Values estimated by a neural network (not simulated directly)

[ML-r2SCAN] Ca₂ThMoO₄(VO₄)(PO₄) [I4₁md], (100) surface plane: valence band maximum below the vacuum level = 7.35 eV
[ML-PBEsol] barium zirconium oxide Ba₂ZrO₄ [Fmm2], (100) surface plane: valence band maximum below the vacuum level = 3.79 eV
[ML-r2SCAN] AgXeF₉(121) slab [I4/m]: valence band maximum below the vacuum level = 9.40 eV
[ML-r2SCAN] vanadium tungsten oxide V₂WO₈ [P2₁2₁2₁], (010) surface plane: valence band maximum below the vacuum level = 8.41 eV
[ML-r2SCAN] LiSr₂C₃H(112) slab [P4/mbm]: valence band maximum below the vacuum level = 2.32 eV
[ML-r2SCAN] ScAlO3 [Pnma], (010) surface: valence band maximum below the vacuum level = 6.06 eV
[ML-r2SCAN] copper niobium selenide(001) slab [P4̄2m]: valence band maximum below the vacuum level = 4.82 eV
[ML-r2SCAN] potassium gold telluride KAu₃Te₂ [P3̄m1], (0001) surface plane: valence band maximum below the vacuum level = 4.02 eV
[ML-r2SCAN+rVV10] PbTi(PO₃)₂(112̄0) slab [P3m1]: valence band maximum below the vacuum level = 5.39 eV
[ML-r2SCAN] strontium ruthenium oxide SrRu₂O₄ [P1̄], (201̄) surface plane: valence band maximum below the vacuum level = 3.30 eV
[ML-r2SCAN] bismuth thulium oxide BiTmO₃ [Pnma], (001) surface plane (remark: 4f levels left out): valence band maximum below the vacuum level = 4.99 eV
[ML-r2SCAN] CrSiBO4 [Imma], (101) surface: valence band maximum below the vacuum level = 4.69 eV